Surrogate-model predictions

Task: estimate the ML-HSE06 hybrid DFT result for a Sr-for-Ga substitution complexed with a Mg-for-Ga substitution in β-gallium oxide.
Answer: complex binding energy (> 0 is attractive) for neutral defects 0.64 eV

Task: estimate the surrogate HSE06 hybrid DFT result for N on C's site next to Na on C's site in C in Fd-3m.
Answer: complex binding energy (> 0 is attractive) for Fermi level in the middle of the gap 5.06 eV

Task: estimate the ML-predicted HSE06 hybrid DFT result for F on O's site next to La on Hf's site in HfO2 in Pca21.
Answer: complex binding energy (> 0 is attractive) for $\mathrm{F_{O}}^{•}$ + $\mathrm{La_{Hf}}^{•}$ -> ($\mathrm{F_{O}}$-$\mathrm{La_{Hf}}$)$^{••}$ 0.09 eV

Q: What does ML-HSE06 hybrid DFT give for a vanadium-for-Si substitution complexed with a vanadium-for-Si substitution in 4H-silicon carbide?
A: The complex binding energy (> 0 is attractive) for $\mathrm{vanadium_{Si}}^{×}$ + $\mathrm{vanadium_{Si}}^{×}$ -> ($\mathrm{vanadium_{Si}}$-$\mathrm{vanadium_{Si}}$)$^{×}$ is 0.48 eV.

Task: estimate the ML-predicted HSE06 hybrid DFT result for N on O's site next to interstitial Be in rutile TiO2 in P42/mnm.
Answer: complex binding energy (> 0 is attractive) for $\mathrm{N_{O}}$′ + $\mathrm{Be_{i}}^{••}$ -> ($\mathrm{N_{O}}$-$\mathrm{Be_{i}}$)$^{•}$ 0.39 eV

Task: estimate the ML-predicted HSE06 hybrid DFT result for substitutional Sb complexed with substitutional La in diamond cubic silicon in Fd$\bar{3}$m.
Answer: complex binding energy (> 0 is attractive) for Fermi level at the conduction band minimum 0.54 eV

Q: What does ML-predicted HSE06 hybrid DFT give for a Fe-for-Al substitution complexed with a Ca-for-Al substitution in alpha-alumina?
A: The complex binding energy (> 0 is attractive) for neutral defects is 1.01 eV.

Task: estimate the surrogate HSE06 hybrid DFT result for the Zn self-interstitial complexed with a Sn-for-Zn substitution in wurtzite zinc oxide in P6$_{3}$mc.
Answer: complex binding energy (> 0 is attractive) for $\mathrm{Sn_{Zn}}^{••}$ + $\mathrm{Zn_{i}}^{••}$ -> ($\mathrm{Sn_{Zn}}$-$\mathrm{Zn_{i}}$)$^{••••}$ -1.9 eV

Task: estimate the ML-HSE06 hybrid DFT result for Ga on N's site next to a vacancy of B in h-BN in P63/mmc.
Answer: complex binding energy (> 0 is attractive) for neutral defects 8.01 eV

Task: estimate the ML-HSE06 hybrid DFT result for a Zn-for-Zr substitution complexed with a Ca-for-Zr substitution in ordered Hf$_{0.5}$Zr$_{0.5}$O$_{2}$ in Pc (modeled as an ordered alloy).
Answer: complex binding energy (> 0 is attractive) for $\mathrm{Ca_{Zr}}^{×}$ + $\mathrm{Zn_{Zr}}$′ -> ($\mathrm{Ca_{Zr}}$-$\mathrm{Zn_{Zr}}$)′ 1.07 eV

Task: estimate the surrogate HSE06 hybrid DFT result for the O vacancy complexed with a La-for-Mg substitution in rock-salt magnesium oxide.
Answer: complex binding energy (> 0 is attractive) for neutral defects 0.81 eV

Q: What does surrogate HSE06 hybrid DFT give for the O self-interstitial complexed with a Sr-for-Zr substitution in baddeleyite (zirconia)?
A: The complex binding energy (> 0 is attractive) for $\mathrm{Sr_{Zr}}^{×}$ + $\mathrm{O_{i}}^{×}$ -> ($\mathrm{Sr_{Zr}}$-$\mathrm{O_{i}}$)$^{×}$ is 1.5 eV.

Task: estimate the surrogate HSE06 hybrid DFT result for F on P's site next to interstitial H in zinc-blende GaP in F-43m.
Answer: complex binding energy (> 0 is attractive) for Fermi level at the valence band maximum 0.03 eV

Task: estimate the ML-predicted HSE06 hybrid DFT result for an O interstitial complexed with a Na-for-Al substitution in wurtzite aluminum nitride.
Answer: complex binding energy (> 0 is attractive) for neutral defects 1.43 eV

Task: estimate the ML-predicted HSE06 hybrid DFT result for interstitial Cu next to interstitial O in hexagonal La2O3 in P-3m1.
Answer: complex binding energy (> 0 is attractive) for neutral defects 3.16 eV

Q: What does ML-estimated HSE06 hybrid DFT give for a F-for-As substitution complexed with a Cl-for-As substitution in cubic gallium arsenide?
A: The complex binding energy (> 0 is attractive) for $\mathrm{Cl_{As}}^{••}$ + $\mathrm{F_{As}}^{×}$ -> ($\mathrm{Cl_{As}}$-$\mathrm{F_{As}}$)$^{••}$ is 0.8 eV.

Task: estimate the ML-HSE06 hybrid DFT result for Sc on Ti's site next to interstitial N in tetragonal SrTiO3 in I4/mcm.
Answer: complex binding energy (> 0 is attractive) for $\mathrm{Sc_{Ti}}$′ + $\mathrm{N_{i}}^{•••}$ -> ($\mathrm{Sc_{Ti}}$-$\mathrm{N_{i}}$)$^{••}$ 0.21 eV

Q: What does ML-estimated HSE06 hybrid DFT give for a Re-for-Si substitution complexed with a Be-for-Zr substitution in zircon-type ZrSiO$_{4}$?
A: The complex binding energy (> 0 is attractive) for $\mathrm{Be_{Zr}}$′ + $\mathrm{Re_{Si}}^{•••}$ -> ($\mathrm{Be_{Zr}}$-$\mathrm{Re_{Si}}$)$^{••}$ is 1.61 eV.

Q: What does ML-estimated HSE06 hybrid DFT give for a Cu interstitial complexed with a Lu-for-Si substitution in low quartz (silica)?
A: The complex binding energy (> 0 is attractive) for $\mathrm{Lu_{Si}}^{×}$ + $\mathrm{Cu_{i}}^{•}$ -> ($\mathrm{Lu_{Si}}$-$\mathrm{Cu_{i}}$)$^{•}$ is 2.3 eV.

Q: What does estimated HSE06 hybrid DFT give for a Mn interstitial complexed with a Mn-for-W substitution in 2H-tungsten diselenide in P6$_{3}$/mmc?
A: The complex binding energy (> 0 is attractive) for Fermi level in the middle of the gap is 1.06 eV.

Task: estimate the estimated HSE06 hybrid DFT result for Cd on Ga's site next to Zr on Ga's site in wurtzite GaN in P63mc.
Answer: complex binding energy (> 0 is attractive) for $\mathrm{Cd_{Ga}}$′ + $\mathrm{Zr_{Ga}}^{•}$ -> ($\mathrm{Cd_{Ga}}$-$\mathrm{Zr_{Ga}}$)$^{×}$ 0.57 eV

Task: estimate the estimated HSE06 hybrid DFT result for a C interstitial complexed with a Se-for-F substitution in calcium fluoride (CaF$_{2}$) in Fm$\bar{3}$m.
Answer: complex binding energy (> 0 is attractive) for $\mathrm{Se_{F}}$′ + $\mathrm{C_{i}}^{•}$ -> ($\mathrm{Se_{F}}$-$\mathrm{C_{i}}$)$^{×}$ 1.72 eV

Q: What does estimated HSE06 hybrid DFT give for a Be interstitial complexed with a Ca-for-Y substitution in bixbyite yttrium oxide?
A: The complex binding energy (> 0 is attractive) for neutral defects is 3.67 eV.

Task: estimate the estimated HSE06 hybrid DFT result for a Cl interstitial complexed with a S-for-N substitution in sinoite (disilicon dinitride oxide).
Answer: complex binding energy (> 0 is attractive) for neutral defects 4.16 eV